# Output of a DFT surrogate (not calculations)

AlAs₁₋ₓSbₓ (x = 0.3125)/CdS (substrate: ZnTe(001)) by ML-HSE06+SOC (remark: this method failed a lab check) => valence band offset of AlAs₀.₆₈₇₅Sb₀.₃₁₂₅ with respect to CdS 1.35 eV
SrZnSnGa₂ (I4̄m2) by ML-r2SCAN meta-GGA => plasma frequency 4.11 eV
In₀.₃₁₂₅Ga₀.₆₈₇₅As₀.₃₁₂₅Sb₀.₆₈₇₅/GaAs₁₋ₓSbₓ (x = 0.8125) (substrate: InAs(001)) by ML-HSE06+SOC (remark: this method failed a lab check) => valence band offset of In₀.₃₁₂₅Ga₀.₆₈₇₅As₀.₃₁₂₅Sb₀.₆₈₇₅ with respect to GaAs₀.₁₈₇₅Sb₀.₈₁₂₅ -0.05 eV
CrRhAl₅(001) slab (P4/mmm) by ML-r2SCAN meta-GGA => work function φ 3.97 eV
Cu(111) deposited on BaF₂(110) by ML-r2SCAN+rVV10 with HSE06 band edges => Schottky barrier height for electrons 4.08 eV
NiPTe (P1̄) by ML-r2SCAN meta-GGA => modulus of rigidity (G) 19.8 GPa
amorphous Ta₅₁Al₂₁Se₂₈ by ML-r2SCAN+rVV10 (remark: a learned potential made the glass) => material density 10.41 g cm⁻³
amorphous Ni65N15C12H8 at 2.392 g/cm³ by ML-r2SCAN meta-GGA (remark: a learned potential made the glass) => static dielectric constant ε0 15.5